Machine-learning estimates, not calculations

| compound | theory | remark | result |
|---|---|---|---|
| tetragonal AgInSe2(101) covered by cubic SnTe(100) | ML-r2SCAN+rVV10 | - | work of interfacial separation 0.52 J/m2 |
| tetragonal Ba4As2O(001) covered by tetragonal WB(001) | ML-r2SCAN+rVV10 | this method failed a lab check: work of separation | work of interfacial separation 0.96 J/m2 |
| Fm-3m ZrB12(110) on P42/mnm CrO2(100) | ML-r2SCAN+rVV10 | - | work of interfacial separation 3.07 J/m2 |
| cubic CaTe(100) covered by orthorhombic PtO2(010) | ML-r2SCAN+rVV10 | - | work of interfacial separation 1.48 J/m2 |
| cubic Ir3Ge7(110) covered by cubic TiW(110) [bcc (110)] | ML-r2SCAN+rVV10 | - | work of interfacial separation 3.9 J/m2 |
| cubic AlP(110) covered by cubic YIr2(100) | ML-r2SCAN+rVV10 | this method failed a lab check: work of separation | work of interfacial separation 2.48 J/m2 |
| rhombohedral KErTe2(10-14) covered by hexagonal Ta4AlC3(0001) | ML-r2SCAN+rVV10 | this method failed a lab check: work of separation | work of interfacial separation 1.53 J/m2 |
| hexagonal Mg(0001) covered by cubic Fe(110) | ML-r2SCAN+rVV10 | - | work of interfacial separation 2.59 J/m2 |
| tetragonal Hf3Ge2(110) covered by cubic SrTl(111) | ML-r2SCAN+rVV10 | - | work of interfacial separation 2.33 J/m2 |
| monoclinic Ba2ZnO3(001) covered by tetragonal BaSrTi2O6(110) [perovskite (100)] | ML-r2SCAN+rVV10 | - | work of interfacial separation 1.88 J/m2 |
| Pnna SnWO4(010) on Pnma YCrO3(001) | ML-r2SCAN+rVV10 | - | work of interfacial separation 0.73 J/m2 |
| Pm-3m YPd3(100) on I-42d AgInTe2(001) | ML-r2SCAN+rVV10 | this method failed a lab check: work of separation | work of interfacial separation 2.19 J/m2 |
| Mo(110) on V-ended V2AlC(0001) (211 MAX structure) | ML-r2SCAN+rVV10 | this method has passed no lab check, and failed one on pairs that react | work of separation (WoS) 5.88 J/m2 |
| R-3m Ti8C5(01-12) on Pm-3m RbGeI3(100) | ML-r2SCAN+rVV10 | this method failed a lab check: work of separation | work of interfacial separation 1.17 J/m2 |
| trigonal SnSe2(0001) covered by orthorhombic Ag3PSe4(010) | ML-r2SCAN+rVV10 | - | work of interfacial separation 0.29 J/m2 |
| cubic FeS2(100) covered by anti-ThCr2Si2-type Gd2BiO2(001) | ML-r2SCAN+rVV10 | this method failed a lab check: work of separation | work of interfacial separation 2.7 J/m2 |
| orthorhombic KCuO2(110) covered by hexagonal Ta2AlC(0001) | ML-r2SCAN+rVV10 | this method failed a lab check: work of separation | work of interfacial separation 2.29 J/m2 |
| orthorhombic Bi2SiO5(100) covered by orthorhombic La3TaO7(100) | ML-r2SCAN+rVV10 | - | work of interfacial separation 1.43 J/m2 |
| tetragonal La2O2Te(101) covered by B2 HoMg(100) | ML-r2SCAN+rVV10 | this method failed a lab check: work of separation | work of interfacial separation 1.33 J/m2 |
| perovskite NdRhO3(100) covered by rhombohedral LaAlO3(10-14) | ML-r2SCAN+rVV10 | - | work of interfacial separation 3.54 J/m2 |
| cubic Ta3Al2C(110) covered by pyrochlore Bi2Ru2O7(110) | ML-r2SCAN+rVV10 | - | work of interfacial separation 4.72 J/m2 |
| orthorhombic CsCuO(110) covered by rock-salt MgO(100) | ML-r2SCAN+rVV10 | - | work of interfacial separation 0.21 J/m2 |
| P6/mmm VB2(10-12) on Cmc21 Sr2Nb2O7(010) | ML-r2SCAN+rVV10 | this method failed a lab check: work of separation | work of interfacial separation 1.69 J/m2 |
| cubic YSb(100) covered by tetragonal TiAlN2(001) [rock salt (100)] | ML-r2SCAN+rVV10 | - | work of interfacial separation 1.14 J/m2 |
| In(101)/PtSi(210) interface | ML-r2SCAN+rVV10 | this method has passed no lab check, and failed one on pairs that react | work of separation (WoS) 1.6 J/m2 |
| cubic ZnGa2O4(100) covered by tetragonal PbClF(001) | ML-r2SCAN+rVV10 | - | work of interfacial separation 1.05 J/m2 |
| antiperovskite K3OI(100) covered by hexagonal SrIn2P2(0001) | ML-r2SCAN+rVV10 | - | work of interfacial separation 1.35 J/m2 |
| cubic ThN(100) covered by tetragonal Ta2B(101) | ML-r2SCAN+rVV10 | - | work of interfacial separation 3.29 J/m2 |
| monoclinic Y2SiO5(11-1) covered by orthorhombic Sr2Si(010) | ML-r2SCAN+rVV10 | - | work of interfacial separation 1.46 J/m2 |
| P63/mmc NiSb(10-11) on P4/mmm CoPt(100) | ML-r2SCAN+rVV10 | - | work of interfacial separation 3.67 J/m2 |
| trigonal CaI2(0001) covered by rutile RuO2(100) | ML-r2SCAN+rVV10 | this method failed a lab check: work of separation | work of interfacial separation 0.27 J/m2 |
| Co(0001)/ZrN(110) interface | ML-r2SCAN+rVV10 | this method has passed no lab check, and failed one on pairs that react | work of separation (WoS) 3.39 J/m2 |